Machine-learning estimates, not calculations

{"compound": "RuAl(110) deposited on BaO-ended BaZrO3(001) (cubic perovskite type)", "method": "surrogate r2SCAN+rVV10", "remark": "this method failed a lab check: a work of adhesion's change between two substrates", "reversible work per unit area to separate the interface into two free surfaces [J m-2]": 0.98}
{"compound": "hexagonal Zr5Al3C(10-10) deposited on cubic BaMoO3(110)", "method": "surrogate r2SCAN+rVV10", "work per unit area to separate the interface into two free surfaces [J m-2]": 2.4}
{"compound": "hexagonal Sc2O2S(0001) deposited on cubic NaBr(100)", "method": "surrogate r2SCAN+rVV10", "work per unit area to separate the interface into two free surfaces [J m-2]": 0.26}
{"compound": "rhombohedral Pd20Te7(11-20) deposited on tetragonal FePt(100)", "method": "surrogate r2SCAN+rVV10", "work per unit area to separate the interface into two free surfaces [J m-2]": 3.22}
{"compound": "InSe(0001) [P-6m2] deposited on trigonal MgCl2(0001)", "method": "surrogate r2SCAN+rVV10", "work per unit area to separate the interface into two free surfaces [J m-2]": 0.15}
{"compound": "monoclinic Nb2Se(001) deposited on hexagonal Os(10-11)", "method": "surrogate r2SCAN+rVV10", "work per unit area to separate the interface into two free surfaces [J m-2]": 2.9}
{"compound": "Cr(110) on KTaO3(110) (cubic perovskite structure)", "method": "surrogate r2SCAN+rVV10", "remark": "this method failed a lab check: a work of adhesion's change between two substrates", "reversible work per unit area to separate the interface into two free surfaces [J m-2]": 1.89}
{"compound": "tetragonal CoSn2(101) deposited on hexagonal Y5Ge3(10-10)", "method": "surrogate r2SCAN+rVV10", "work per unit area to separate the interface into two free surfaces [J m-2]": 2.26}
{"compound": "Fm-3m SrO(100) on Fddd RuAl2(101)", "method": "surrogate r2SCAN+rVV10", "work per unit area to separate the interface into two free surfaces [J m-2]": 1.02}
{"compound": "cubic CdS(100) deposited on orthorhombic Sr3As4(110)", "method": "surrogate r2SCAN+rVV10", "work per unit area to separate the interface into two free surfaces [J m-2]": 0.89}
{"compound": "Fm-3m YB12(111) on P-3m1 CaCd2Sb2(0001)", "method": "surrogate r2SCAN+rVV10", "remark": "this method failed a lab check: work of separation", "work per unit area to separate the interface into two free surfaces [J m-2]": 1.27}
{"compound": "Fm-3m HoS(100) on I4/mcm Cr5B3(001)", "method": "surrogate r2SCAN+rVV10", "work per unit area to separate the interface into two free surfaces [J m-2]": 3.06}
{"compound": "orthorhombic PtGe(011) deposited on tetragonal AgAuF4(100)", "method": "surrogate r2SCAN+rVV10", "remark": "this method failed a lab check: work of separation", "work per unit area to separate the interface into two free surfaces [J m-2]": 1.72}
{"compound": "CuPd(110) deposited on BN(110) (zinc blende structure)", "method": "surrogate r2SCAN+rVV10", "remark": "this method failed its lab check", "reversible work per unit area to separate the interface into two free surfaces [J m-2]": 1.62}
{"compound": "cubic Co2MnSi(111) deposited on cubic SrMg(111)", "method": "surrogate r2SCAN+rVV10", "work per unit area to separate the interface into two free surfaces [J m-2]": 2.73}
{"compound": "cubic PtAl(100) deposited on cubic RuSi(100)", "method": "surrogate r2SCAN+rVV10", "remark": "this method failed a lab check: work of separation", "work per unit area to separate the interface into two free surfaces [J m-2]": 3.53}
{"compound": "trigonal GeO2(10-11) deposited on orthorhombic Mg2SiO4(100)", "method": "surrogate r2SCAN+rVV10", "work per unit area to separate the interface into two free surfaces [J m-2]": 1.4}
{"compound": "P63/mmc Ti2GaN(0001) on Pm-3m YPd3(110)", "method": "surrogate r2SCAN+rVV10", "work per unit area to separate the interface into two free surfaces [J m-2]": 4.5}
{"compound": "Ca(111) on Li2O(110) (antifluorite structure)", "method": "surrogate r2SCAN+rVV10", "remark": "this method failed a lab check: a work of adhesion's change between two substrates", "reversible work per unit area to separate the interface into two free surfaces [J m-2]": 0.88}
{"compound": "orthorhombic Ag2BaSnS4(100) deposited on rhombohedral RbLaO2(10-14)", "method": "surrogate r2SCAN+rVV10", "work per unit area to separate the interface into two free surfaces [J m-2]": 0.48}
{"compound": "cubic Li(100) deposited on cubic BN(110)", "method": "surrogate r2SCAN+rVV10", "remark": "this method failed a lab check: work of separation", "work per unit area to separate the interface into two free surfaces [J m-2]": 1.27}
{"compound": "Sr(001) deposited on ReO3(110) (rhenium trioxide type)", "method": "surrogate r2SCAN+rVV10", "remark": "this method has passed no lab check, and failed one on pairs that react", "reversible work per unit area to separate the interface into two free surfaces [J m-2]": 2.24}
{"compound": "hexagonal Ru(10-11) deposited on trigonal CaMg2Bi2(0001)", "method": "surrogate r2SCAN+rVV10", "remark": "this method failed a lab check: work of separation", "work per unit area to separate the interface into two free surfaces [J m-2]": 2.13}
{"compound": "orthorhombic FeB(110) deposited on hexagonal MoP(10-11)", "method": "surrogate r2SCAN+rVV10", "work per unit area to separate the interface into two free surfaces [J m-2]": 3.55}